MgRh$_2$ (Pnma) by ML-r²SCAN => F$_{vib}$ including zero-point energy at 600 K -136 meV atom⁻¹
MnCeSe3 (Cmcm) by ML-r²SCAN => F$_{vib}$ including zero-point energy at 600 K -199 meV atom⁻¹
strontium dioxide (Pnma) by ML-r²SCAN => F$_{vib}$ including zero-point energy at 600 K -89 meV atom⁻¹
NiIn2O5 (R-3) by ML-r2SCAN+U => F$_{vib}$ including zero-point energy at 600 K -40 meV atom⁻¹
CrZr3S8 (R-3m) by ML-r2SCAN+rVV10 => F$_{vib}$ including zero-point energy at 600 K -124 meV atom⁻¹
sodium metaborate (R$\bar{3}$m) by ML-r2SCAN+U => F$_{vib}$ including zero-point energy at 600 K 0 meV atom⁻¹
Al$_4$Ti$_5$ (C2/m) by ML-r²SCAN => F$_{vib}$ including zero-point energy at 600 K -94 meV atom⁻¹
SnGaLa$_4$O (Cmcm) by ML-r2SCAN+U => F$_{vib}$ including zero-point energy at 600 K -217 meV atom⁻¹
Sr$_6$LaGaB$_6$O$_{18}$ (R$\bar{3}$) by ML-r²SCAN => F$_{vib}$ including zero-point energy at 600 K -24 meV atom⁻¹
Ca3Y2Sb4 (C2221) by ML-r²SCAN => F$_{vib}$ including zero-point energy at 600 K -199 meV atom⁻¹
Ni$_4$Bi (I4/m) by ML-r²SCAN => F$_{vib}$ including zero-point energy at 600 K -170 meV atom⁻¹
HgRb$_2$S$_2$ (Ibam) by ML-r2SCAN+rVV10 => F$_{vib}$ including zero-point energy at 600 K -236 meV atom⁻¹